crystal; symmetry; case; functional; VBM depth below vacuum [eV]
SnP₂O₅(001); P2₁, #4; -; ML-r2SCAN meta-GGA; 6.10
LaZr3F15; Cmcm; (021) surface; ML-r2SCAN meta-GGA; 9.88
BaBeO₂(101); Pnma, #62; -; ML-r2SCAN+rVV10; 3.85
ZrTi5O12; Cm; (010) surface; ML-r2SCAN meta-GGA; 7.26